These calculated values have been blurred a little, so none is exact

baddeleyite-type hafnium oxide, defect pair of a tungsten-for-hafnium substitution and a zirconium-for-hafnium substitution by approximate HSE06 -> binding energy ((W_{Hf}–Zr_{Hf})^+2 formed from W_{Hf}^+2 + Zr_{Hf}^0, > 0 is attractive) 0.06 eV
monoclinic zirconia, defect pair of a gallium-for-zirconium substitution and a nitrogen-for-oxygen substitution by approximate HSE06 (remark: Ga_Zr–N_O(+6) may not be converged; the host may rearrange around Ga_Zr(+1)) -> binding energy ((Ga_{Zr}–N_{O})^+6 formed from Ga_{Zr}^+1 + N_{O}^+5, > 0 is attractive) 2.4 eV
hexagonal lanthanum oxide, defect pair of a silicon-for-lanthanum substitution and an oxygen interstitial by approximate HSE06 -> binding energy ((Si_{La}–O_{i})^+1 formed from Si_{La}^+1 + O_{i}^0, > 0 is attractive) 0.07 eV
rhombohedral perovskite lanthanum aluminate, lanthanum–oxygen divacancy by approximate HSE06 -> binding energy ((v_{La}–v_{O})^-3 formed from v_{La}^-3 + v_{O}^0, > 0 is attractive) -0.25 eV
α-quartz SiO2 [P3221], Mg on Si's site next to a vacancy of O by approximate HSE06 -> binding energy ((Mg_{Si}–v_{O})^-2 formed from Mg_{Si}^-2 + v_{O}^0, > 0 is attractive) 0.59 eV
2H-aluminum nitride, defect pair of a boron-for-aluminum substitution and a silicon-for-aluminum substitution by approximate HSE06 -> binding energy (n-type limit, E_F = E_c, > 0 is attractive) 1.24 eV
wurtzite gallium nitride, defect pair of a manganese-for-gallium substitution and a gallium vacancy defect by approximate HSE06 -> binding energy ((Mn_{Ga}–v_{Ga})^-2 formed from Mn_{Ga}^-1 + v_{Ga}^-1, > 0 is attractive) 1.1 eV
cubic magnesium oxide (MgO) [Fm-3m], defect pair of a sodium-for-magnesium substitution and an oxygen vacancy defect by approximate HSE06 -> binding energy (E_F = E_v + E_g/2, > 0 is attractive) 0.36 eV